Crystal  Symmetry  System  Method  Remark  Result
LaRuSn  P63/mmc  -  ML-r2SCAN  -  stiffness coefficient c12 90 GPa
NiRu3P2  Pmc21  -  ML-r2SCAN  -  maximum magnetic moment on an individual atom 0.44 Bohr magnetons
Mo₉H₁₀LuBr₃O₉  P1̄, no. 2  -  ML-r2SCAN+rVV10  -  DOS effective mass m*_DOS (holes) 9.0 m_0
CdAg₂GeTe₃Se  Cm, no. 8  interstitial hydrogen (Hᵢ)  ML-HSE06  further charges may be stable  (1+/0) level's depth below the conduction band minimum 0.02 eV
Na6CdO4  P42/nmc  -  ML-r2SCAN  -  effective longitudinal optical phonon frequency 50.1 meV
GaN (112̄0) (P6₃mc) on LiI (110) (Fm3̄m)  -  -  ML-r2SCAN+rVV10  -  interfacial dipole energy 0.23 eV
RbOs2NpCl8  P2/m  -  ML-r2SCAN+rVV10 shifted to the HSE06 gap  -  long-wavelength refractive index 2.08
GaYSr₂O₅  Cmc2₁, no. 36  -  ML-r2SCAN+SOC  -  hole-band spin splitting 0.14 meV
ZnBa₃S₄  P4₂/nmc, no. 137  -  ML-HSE06  -  refractive index anisotropy (Δn) 0.021
CoMn₃Nd₂C₁₂  Pmm2, no. 25  -  ML-r2SCAN  4f moments left out  abs((N_↑ − N_↓)/(N_↑ + N_↓)) at EF 1.6 %
VRbP₂Te₇  C2, no. 5  -  ML-HSE06  -  electronic polarizability 62.9 Å³ per formula unit
Rh₄IrSc₅  C2/m, no. 12  -  ML-r2SCAN  -  reflectivity at 633 nm 59.7 %
CdCs₂Te₂  Ibam, no. 72  -  ML-r2SCAN+rVV10 shifted to the HSE06 gap  -  index of refraction along c at a wavelength of 589 nm 2.43
Zr2Ga  I4/mcm  -  ML-r2SCAN  -  optical dielectric constant (imaginary part, 633 nm) 16.0
TiScTe₄  P2/m, no. 10  -  ML-r2SCAN+rVV10  -  formation energy per atom including spin-orbit coupling -0.97 eV/atom
AuRh₃Sr₂P₄  P4̄m2, no. 115  -  ML-r2SCAN  -  lowest volume plasmon energy Ep 16.7 eV